Properties predicted by machine learning

Calculations on amorphous Mg43Zr37Hf10Si10 oxide with ML-r2SCAN+rVV10 (remark: a learned potential made the glass) yield a ΔE_form of -3.3 eV per atom.
Calculations on amorphous Si25Te64Ge11 with ML-r2SCAN+rVV10 (remark: a learned potential made the glass) yield a ΔE_form of 0.0 eV per atom.
Calculations on melt-quenched amorphous Ge₂₉S₂₇Te₄₄ with ML-r2SCAN+rVV10 (remark: a learned potential made the glass) yield a ΔE_form of -0.1 eV per atom.
Calculations on amorphous B71La17P12 oxide with ML-r2SCAN+rVV10 (remark: a learned potential made the glass) yield a ΔE_form of -2.8 eV per atom.